Estimates, from a fitted model

Each compound, then its ML-estimated mean atomic volume [Å³ per atom]
BaCuTiO3F2, 12.96
Na5Au3O2 (space group Pbam), 18.72
HgSb6S8I4, 28.4
Zr2.99Hf0.01Ga2, 20.0
Si2Ag, 18.11
ZrGe, 18.64
CPb, 18.47
EuBiMo2O9 (space group Pnma), 14.69